A fitted model's guesses for possibly hypothetical materials (not first-principles results)

With ML-r2SCAN+rVV10 with HSE06 band edges, we obtain for Hf(101̄0)/ML h-BN (remark: this method failed a lab check) an electron Schottky barrier of 1.85 eV.
With ML-DFT-r2SCAN, we obtain for MgGa₁₂Ru₄Rh₇ [P4/mmm] a shear modulus G of 89 GPa.
Calculations on a LiCaRh₄Ge₄(001) slab [P4/mmm] with ML-DFT-r2SCAN yield a vacuum work function of 2.85 eV.
With ML-DFT-r2SCAN, we obtain for K₃VO(NO₃)(O₂)₂ [Cm] (at 300 kelvin) an isotope-pure lattice thermal conductivity (LTC) of 0.80 W/mK.
Calculations on O migration by the vacancy mechanism in BaSrMn2O6 [P4/mmm] (path: the easiest) with ML-r2SCAN+U on a learned potential's paths yield an E_m of 0.95 eV.
Calculations on a RbK₃Br₄(100) slab [Pm3̄m] with ML-r2SCAN+rVV10 yield a γ_surf of 0.22 J m⁻².
Calculations on Zn(0001) bonded to MoB₂(011̄2) with ML-r2SCAN+rVV10 (remark: this method failed a lab check) yield an ideal work of separation of 2.52 J m⁻².
Calculations on Mg on In's site in AgInSe2 [I-42d] (in the growth that favours it most) with ML-r2SCAN+rVV10 with HSE06 band edges (remark: further charges may be stable) yield a formation energy with the Fermi level at midgap of 0.48 eV.
Calculations on an Y₃Co₂₆(202̄1) slab [P3̄m1] with ML-DFT-r2SCAN yield a γ_surf of 2.18 J m⁻².
Calculations on a Sn substitutional on As in SbAsO₃ [P2₁/c] (optimal growth conditions for forming the defect) with ML-r2SCAN+rVV10 with HSE06 band edges (remark: further charges may be stable) yield a formation energy with the Fermi level at midgap of 1.57 eV.
With ML-DFT-r2SCAN, we obtain for La₂MgIr₄Ga₃ [P4̄m2] a shear modulus G of 37.7 GPa.
With an ML model of a dielectric-dependent hybrid+SOC, we obtain for the BiScO₃–LaSc₀.₅Ga₀.₅O₃ heterointerface grown on KTaO₃(001) (remark: this method failed a lab check) a conduction band step from the first layer to the second layer of 2.09 eV.
Calculations on BaHfN₂(001)/CdCl₂(0001) with ML-r2SCAN+rVV10 (remark: this method failed a lab check) yield an ideal work of separation of 0.39 J m⁻².
Calculations on crystalline MoTa/amorphous HfSiO₄ with ML-DFT-r2SCAN (remark: a learned potential made the glass) yield a work of separation W_sep without relaxation of 2.02 J m⁻².
With ML-DFT-r2SCAN, we obtain for crystalline Ir3Os on amorphous Al2O3 with 7 O/nm² between them (remark: a learned potential made the glass) a work of separation W_sep without relaxation of 1.32 J m⁻².
With ML-DFT-r2SCAN, we obtain for MgHgGe2P4 [I-4] a mean linear CTE at 300 K of 5.8 10⁻⁶/K.